Estimates for ideal, clean interfaces

Task: estimate the ML-estimated r²SCAN+rVV10 result for R-3m TlBiTe2(10-14) grown on Fm-3m CeO2(111).
Answer: work of interfacial separation 0.5 J/m^2

Task: estimate the ML-estimated r²SCAN+rVV10 result for I41/amd YSi2(001) grown on P4/nmm ThOSe(001) (remark: this method failed a lab check: work of separation).
Answer: work of interfacial separation 0.83 J/m^2

Q: What does ML-estimated r²SCAN+rVV10 give for Fm-3m Al(111) on Pm-3m YbPd(110)?
A: The work of interfacial separation is 2.28 J/m^2.

Task: estimate the ML-estimated r²SCAN+rVV10 result for Fm-3m CoSi2(111) grown on Pnnm Pd2B(010).
Answer: work of interfacial separation 2.61 J/m^2

Task: estimate the ML-estimated r²SCAN+rVV10 result for Im-3m Mo(100) on P-6m2 WN(10-12).
Answer: work of interfacial separation 4.9 J/m^2

Q: What does ML-estimated r²SCAN+rVV10 give for P4/nmm PaAs2(001) grown on P4/nmm LaCuOSe(102) (remark: this method failed a lab check: work of separation)?
A: The work of interfacial separation is 1.41 J/m^2.

Q: What does ML-estimated r²SCAN+rVV10 give for the TiN(001)/corundum-structured In2O3(11−20) interface (remark: this method failed a lab check: a work of adhesion's change between two substrates)?
A: The work of separation (WoS) is 1.92 J/m^2.

Q: What does ML-estimated r²SCAN+rVV10 give for P63/mmc NbSe2(0001) grown on Pmmm KAuO2(011) (remark: this method failed a lab check: work of separation)?
A: The work of interfacial separation is 0.42 J/m^2.

Task: estimate the ML-estimated r²SCAN+rVV10 result for Pm-3m ScPd3(100) on P-3m1 MgBr2(0001) (remark: this method failed a lab check: work of separation).
Answer: work of interfacial separation 0.4 J/m^2

Task: estimate the ML-estimated r²SCAN+rVV10 result for Pm-3m LaB6(111) grown on P63/mmc Ti(10-11).
Answer: work of interfacial separation 3.66 J/m^2

Task: estimate the ML-estimated r²SCAN+rVV10 result for Im-3m Na(100) grown on Cmcm ZrSi2(010).
Answer: work of interfacial separation 1.31 J/m^2

Q: What does ML-estimated r²SCAN+rVV10 give for the Re(0001)/Ta-terminated Ta2N(10−11) interface (remark: this method has passed no lab check, and failed one on pairs that react)?
A: The work of separation (WoS) is 4.98 J/m^2.